Estimates for ideal, clean interfaces

At the ML-predicted r2SCAN+rVV10 level, P4/mmm MnPt(101) on I4/mcm CoSn2(100) shows an interfacial work of separation of 2.1 J/m^2.
According to ML-predicted r2SCAN+rVV10, P-62m Pd2Si(10-10) on Fm-3m RbBr(110) (remark: this method failed a lab check: work of separation) has an interfacial work of separation of 0.5 J/m^2.
According to ML-predicted r2SCAN+rVV10, NaCl-type ThGe (100) on orthorhombic InI (001) (remark: this method failed a lab check: work of separation) has an interfacial work of separation of 0.7 J/m^2.
At the ML-predicted r2SCAN+rVV10 level, Fm-3m Cu(111) on Pm-3m Ti3AlC(110) shows an interfacial work of separation of 3.9 J/m^2.